Estimates from a network trained on simulations for known or invented materials (not simulated directly).

Crystal; Functional; Remark; Predicted optical band gap (Tauc) [eV]
amorphous Se22Te78; ML-r²SCAN with HSE06's shift; "a learned potential made the glass; this method failed a lab check"; 0.55
melt-quenched amorphous 40.8In2O3–32.4SnO2–26.8ZrO2 (mol%); ML-r²SCAN with HSE06's shift; "a learned potential made the glass; this method failed a lab check"; 2.76
melt-quenched amorphous Ag30In10Se60; ML-r²SCAN with HSE06's shift; "a learned potential made the glass; this method failed a lab check"; 0.75
melt-quenched amorphous 75.8TeO2–18.9TiO2–5.3Nb2O5 (mol%); ML-r²SCAN with HSE06's shift; "a learned potential made the glass; this method failed a lab check"; 3.55
amorphous Ge13S43Te44; ML-r²SCAN with HSE06's shift; "a learned potential made the glass; this method failed a lab check"; 0.87
melt-quenched amorphous 68.4ZrO2–28HfO2–3.6Y2O3 (mol%); ML-r²SCAN with HSE06's shift; "a learned potential made the glass; this method failed a lab check"; 5.15
amorphous Sb52As18Te30; ML-r²SCAN with HSE06's shift; "a learned potential made the glass; this method failed a lab check"; 0.33
melt-quenched amorphous 93.6SnO2–3.7Al2O3–2.7Ga2O3 (mol%); ML-r²SCAN with HSE06's shift; "a learned potential made the glass; this method failed a lab check"; 2.28